Rough figures, taken from calculations and perturbed at random.

For the S dopant occupying Si site 2 in the amorphous Ti₀.₅₀Si₀.₅₀ contact film on Si (wide sample 1, neighboring atoms: 3 Ti and 3 Si), the approximate r²SCAN (VASP, unrelaxed) n-SBH change is about -0.11 eV.
Density functional theory with approximate r²SCAN (VASP, relaxed) puts the n-SBH change for an amorphous Ti₀.₅₀Si₀.₅₀ contact on Si (sample 7) with Sn in place of the Si atom at site 5 in the film (adjacent to 6 Ti and 2 Si) at 0.00 eV.
With approximate DFT-HSE06, the complex binding energy (positive = bound) for EF at midgap for Mg on Ga's site next to Se on As's site in zinc-blende GaAs (F-43m) is about 0.69 eV.
According to approximate DFT-r2SCAN, the charge-state transition level (+1/-1) referenced to the VBM for Cl on O's site in Cu2O (Pn-3m) (remark: the host may rearrange around Cl_O(-1)) equals about 0.40 eV.
Our approximate r²SCAN (VASP, relaxed) estimate of the E_seg relative to the bulk for the As_Ge substitutional defect with 2 Ti, 1 Ge and 2 Si nearest neighbors at site 4 in plane 1 of Si₀.₅Ge₀.₅/a-Ti₀.₃₃(Si,Ge)0.67 interface sample 4 is -1.09 eV.
What does approximate DFT-r2SCAN give for the energy change on moving the impurity from bulk silicon to the interface of B in place of Ge or Si at the interface of Si0.5Ge0.5 on Si(001) (0.84×10¹⁴ per cm²) (remark: the alloy is an ordered stand-in)? about -0.1 eV.
For a system consisting of the (Mg_Hf–Y_Hf) defect complex in monoclinic HfO₂, the approximate DFT-HSE06 metastable charge-state transition level (-2/-3) under the CBM is 4.19 eV.
The short answer is that the approximate DFT-r2SCAN shift of the VBO and CBO (Al₀.₂₅Ga₀.₇₅As − GaAs) for interstitial Cl at the Al₀.₂₅Ga₀.₇₅As/GaAs(001) interface (1.56 x 10^14 cm^-2) is about 0.04 eV.
The approximate r²SCAN (VASP, unrelaxed) functional places the E_seg relative to the bulk for As substituting for Ge in an amorphous Ti₀.₅₀(Si,Ge)0.50 contact film on Si₀.₅Ge₀.₅ (sample 7, site 3, 1 Ti and 3 Si neighbors) at -1.09 eV.
The highest transition-state energy among solute hops that approximate DFT-HSE06 assigns to the niobium–vacancy pair moving on the hafnium sublattice in polar orthorhombic HfO₂ (#29, q=-3) (remark: The r2SCAN search in the smaller supercell gave a path whose top lies 0.3 eV above this path's highest saddle in that same cell) is 2.8 eV.
